{"compound": "Cs2Ni3Br8", "space_group": "R-3m", "system": "(01-12)-oriented surface", "method": "ML-r2SCAN+U", "E_vac − E_VBM [eV]": 6.08}
{"compound": "film of Cr (110) on KCl (001)", "method": "ML-r2SCAN+rVV10 with HSE06 band edges", "E_c − E_F at the interface [eV]": 1.82}
{"compound": "Ga2AsP (112) [zincblende (110)] with a MoP (0001) overlayer", "method": "ML-r2SCAN+rVV10", "remark": "this method failed a lab check", "work of separation (WoS) [J m-2]": 3.16}
{"compound": "film of Pt (111) on SnO2 (100)", "method": "ML-r2SCAN+rVV10 with HSE06 band edges", "E_c − E_F at the interface [eV]": 0.27}
{"compound": "CuHg2GaS4", "space_group": "I-4", "system": "fluorine atom occupying a sulfur lattice site", "method": "ML-DFT-HSE06", "remark": "further charges may be stable", "transition level ε(+/0) measured from the VBM [eV]": 0.96}
{"compound": "junction between Al0.125Ga0.875As and Si0.78125Ge0.21875, coherently strained to (001)-oriented GaAs", "method": "ML-HSE06 + spin-orbit coupling", "remark": "this method failed a lab check", "E_c(second layer) - E_c(first layer) [eV]": -0.54}
{"compound": "LiMgAgZnAs2", "space_group": "P-4m2", "method": "ML-r2SCAN+rVV10 and HSE06", "static k value": 21.0}
{"compound": "Na2Cu3Ge", "space_group": "R-3m", "system": "(01-12)-oriented surface", "method": "ML-DFT-r2SCAN", "energy of hydrogen adsorption with the regularized-restored SCAN (r²SCAN) functional [eV]": -0.40}
{"compound": "CoPt3Pb4", "space_group": "P21/m", "system": "(010) surface", "method": "ML-DFT-r2SCAN", "γ_surf [J m-2]": 0.64}
{"compound": "ScGaO3", "space_group": "C2/m", "system": "(100)-oriented surface", "method": "ML-DFT-r2SCAN", "γ_surf [J m-2]": 0.64}
{"compound": "KNdGe3O8", "space_group": "Cc", "method": "ML-DFT-r2SCAN", "static k value": 8.9}
{"compound": "Ti in the Co matrix (T = 850 K)", "method": "ML-DFT-r2SCAN", "grain boundary segregation free energy [eV]": -0.35}
{"compound": "C12H17ClO3", "space_group": "P-1", "method": "ML-DFT-PBEsol", "modulus of rigidity [GPa]": 4.87}
{"compound": "LiRhO2 (10-14)/Ge (100) junction", "method": "ML-r2SCAN+rVV10 with HSE06 band edges", "E_v(film) - E_v(substrate) [eV]": -1.50}
{"compound": "Sr2LiSn3Bi3Te7", "space_group": "Pmn21", "method": "ML-DFT-r2SCAN", "formation enthalpy [eV/atom]": -0.74}
{"compound": "La8Sc7RhO24", "space_group": "P-1", "system": "(001)-oriented surface", "method": "ML-DFT-r2SCAN", "E_vac − E_VBM [eV]": 4.08}